Surrogate-model predictions

With ML-estimated r2SCAN+rVV10, we obtain for Pt(001)/olivine-structured BeAl2O4(101) (remark: this method failed a lab check: a work of adhesion's change between two substrates) an interfacial cleavage energy of 1.72 J/m2.
With ML-estimated r2SCAN+rVV10, we obtain for pyrite CuS2(100)/cubic ZnGa2O4(110) (remark: this method failed a lab check: work of separation) a work of separation (WoS) of 0.7 J/m2.
Calculations on trigonal CaMg2Sb2(10-11)/tetragonal SnO(001) with ML-estimated r2SCAN+rVV10 yield a work of separation (WoS) of 0.32 J/m2.
Calculations on β-DyH2(111)/pyrochlore Bi2Ru2O7(111) with ML-estimated r2SCAN+rVV10 yield a work of separation (WoS) of 3.38 J/m2.
Calculations on B2 TbZn(110)/hexagonal Ti(10-10) with ML-estimated r2SCAN+rVV10 yield a work of separation (WoS) of 3.05 J/m2.
With ML-estimated r2SCAN+rVV10, we obtain for rhombohedral Ni3C(11-23)/orthorhombic RuP2(010) (remark: this method failed a lab check: work of separation) a work of separation (WoS) of 3.33 J/m2.
With ML-estimated r2SCAN+rVV10, we obtain for monoclinic Nb2Se(100)/cubic AlP(110) (remark: this method failed a lab check: work of separation) a work of separation (WoS) of 1.12 J/m2.
With ML-estimated r2SCAN+rVV10, we obtain for P-62m CaP(10-10) on Pm-3m SrTiO3(100) a work of separation (WoS) of 1.56 J/m2.
With ML-estimated r2SCAN+rVV10, we obtain for monoclinic YTaO4(001)/orthorhombic GdScO3(110) a work of separation (WoS) of 2.08 J/m2.
With ML-estimated r2SCAN+rVV10, we obtain for I4/mcm Mo2B(001) on Pm-3m MgAu(110) a work of separation (WoS) of 3.05 J/m2.
With ML-estimated r2SCAN+rVV10, we obtain for tetragonal Sn(101)/tetragonal ZrH2(101) a work of separation (WoS) of 1.69 J/m2.
Calculations on I4/mcm Hf2Ge(211) on Im-3m V(100) with ML-estimated r2SCAN+rVV10 yield a work of separation (WoS) of 3.82 J/m2.
Calculations on orthorhombic Ru2Si(010)/rhombohedral RbHoSe2(10-14) with ML-estimated r2SCAN+rVV10 (remark: this method failed a lab check: work of separation) yield a work of separation (WoS) of 1.25 J/m2.
With ML-estimated r2SCAN+rVV10, we obtain for tetragonal Cr5B3(112)/hexagonal Co(10-10) a work of separation (WoS) of 4.67 J/m2.
With ML-estimated r2SCAN+rVV10, we obtain for orthorhombic Si2CN4(100)/B1 CdO(100) a work of separation (WoS) of 1.94 J/m2.
Calculations on tetragonal TaO2(100)/hexagonal NbN(10-10) with ML-estimated r2SCAN+rVV10 yield a work of separation (WoS) of 2.25 J/m2.
Calculations on P21/c ZrO2(111) on P63mc KSnAs(10-10) with ML-estimated r2SCAN+rVV10 yield a work of separation (WoS) of 0.65 J/m2.
With ML-estimated r2SCAN+rVV10, we obtain for hexagonal Zr5Al3C(10-10)/cubic perovskite KMgH3(100) (remark: this method failed a lab check: work of separation) a work of separation (WoS) of 0.66 J/m2.
With ML-estimated r2SCAN+rVV10, we obtain for cubic Nb3Ge(100)/hexagonal WC(11-20) a work of separation (WoS) of 5.44 J/m2.
Calculations on Pd(001)/fluorite-structured ThO2(110) with ML-estimated r2SCAN+rVV10 (remark: this method failed a lab check: a work of adhesion's change between two substrates) yield an interfacial cleavage energy of 1.47 J/m2.
With ML-estimated r2SCAN+rVV10, we obtain for Cu(001) on SiO2(001) (α-cristobalite structure) (remark: this method failed a lab check: a work of adhesion's change between two substrates) an interfacial cleavage energy of 1.61 J/m2.
Calculations on P-6m2 WC(10-10) on P6/mmm LaGa2(10-11) with ML-estimated r2SCAN+rVV10 yield a work of separation (WoS) of 2.84 J/m2.
Calculations on P6222 NbSi2(0001) on Cmc21 MoP2(010) with ML-estimated r2SCAN+rVV10 yield a work of separation (WoS) of 2.05 J/m2.
Calculations on tetragonal BaSrTi2O6(100) [perovskite (110)]/cubic GaN(110) with ML-estimated r2SCAN+rVV10 yield a work of separation (WoS) of 1.98 J/m2.
Calculations on orthorhombic PtGe2(010)/tetragonal YB4(110) with ML-estimated r2SCAN+rVV10 yield a work of separation (WoS) of 2.42 J/m2.
With ML-estimated r2SCAN+rVV10, we obtain for Ti(0001)/anti-CdI2-structured Nb2C(0001) (remark: this method has passed no lab check, and failed one on pairs that react) an interfacial cleavage energy of 4.8 J/m2.
Calculations on Fe2P-type Pd2Si(11-21)/orthorhombic MgTi2O5(001) with ML-estimated r2SCAN+rVV10 (remark: this method failed a lab check: work of separation) yield a work of separation (WoS) of 1.49 J/m2.
With ML-estimated r2SCAN+rVV10, we obtain for trigonal Sb2Te(0001)/hexagonal Ti2AlC(0001) a work of separation (WoS) of 2.44 J/m2.
Calculations on orthorhombic Cu3Sn(021)/hexagonal NdGa2(0001) with ML-estimated r2SCAN+rVV10 yield a work of separation (WoS) of 2.42 J/m2.
Calculations on P4/mbm Nb3Si2(100) on Pm-3m Ca3SnO(110) with ML-estimated r2SCAN+rVV10 (remark: this method failed a lab check: work of separation) yield a work of separation (WoS) of 1.88 J/m2.
Calculations on Cmcm YGe(010) on I-42d ZnSnP2(110) with ML-estimated r2SCAN+rVV10 (remark: this method failed a lab check: work of separation) yield a work of separation (WoS) of 1.71 J/m2.
With ML-estimated r2SCAN+rVV10, we obtain for tetragonal MgF2(101)/trigonal BaSb2O6(11-20) a work of separation (WoS) of 0.92 J/m2.